# Estimates from a network trained on simulations

When Cd at an interstitial site in Ba3Lu2O6 (space group I4/mmm, No. 139) is calculated with an ML model of the study of a defect (r²SCAN, against HSE06's band edges) (remark: further charges may be stable), the E_form (mid-gap Fermi level, growth conditions favoring the defect) is 1.44 eV.
When Gd incorporated on the Pb sublattice in ZnPb2O3 (space group Pnma, No. 62) (growth conditions most conducive to defect formation) is calculated with ML-r²SCAN with HSE06 band edges (remark: further charges may be stable), the formation energy with the Fermi level at midgap is 0.77 eV.